formula & symmetry & case & functional & remark & result \\
\hline
ZnRbCsF$_4$ & Cmm2 & - & ML-r2SCAN & - & hole effective mass m$_h$* 2.89 m0 \\
Ir$_7$Hf$_4$Ge$_6$ & Im$\bar{3}$m & (100)-oriented surface & ML-r2SCAN & - & surface energy γ 2.05 J/m^2 \\
Y$_2$O$_3$ & Pnma & interstitial hydrogen atom (H$_{\mathrm{i}}$) & ML-r2SCAN with HSE06 band edges & further charges may be stable & (0/+1) defect level above the top of the valence band 3.64 eV \\
BiYLi$_2$Te & R$\bar{3}$m & tellurium-on-yttrium antisite defect (TeY), at the allowed chemical potentials that minimize its formation energy & ML-r2SCAN+rVV10 with HSE06 band edges & further charges may be stable & defect formation energy at mid-gap 2.71 eV \\
Al$_{0.75}$Ga$_{0.25}$As$_{0.5625}$Sb$_{0.4375}$/AlSb heterostructure, (001) orientation, at the in-plane lattice constant of InAs & - & - & ML-HSE06 with spin–orbit coupling & this method failed a lab check & VBO (first layer − the second layer) -0.09 eV \\
Sc$_2$S$_2$O$_{10}$Te & Pbca & - & ML-r2SCAN & - & hole effective mass m$_h$* 8.9 m0 \\
Bi$_{0.5}$Y$_{0.5}$ScO$_3$/NaNb$_{0.25}$Ta$_{0.75}$O$_3$ heterostructure, (001) orientation, at the in-plane lattice constant of Ba$_{0.5}$Pb$_{0.5}$GeO$_3$ & - & - & an ML model of a dielectric-dependent hybrid with spin–orbit coupling & this method failed a lab check & CBO (second layer − the first layer) -1.27 eV \\
Al$_2$O$_3$ with an AlPt overlayer, with 2 interfacial O atoms per nm² & - & - & ML-r2SCAN & a learned potential made the glass; this method failed a lab check & effective work function of the metal on the dielectric 4.54 eV \\
In$_2$Zn$_2$ScPN$_6$ & I$\bar{4}$ & - & ML-r2SCAN+rVV10 & - & E$_f$ -0.62 eV/atom \\
La2MgO2S2 & I-4 & - & ML-r2SCAN & - & electron effective mass m* 1.02 m0 \\
Tc$_2$MoTi$_2$ & R$\bar{3}$m & - & ML-r2SCAN & - & Drude plasma frequency 4.96 eV \\
amorphous Ni65Al30Sc5 oxynitride with 25% N & - & - & ML-r2SCAN with HSE06's shift & a learned potential made the glass; this method failed a lab check & estimated optical band gap (Tauc) 3.47 eV \\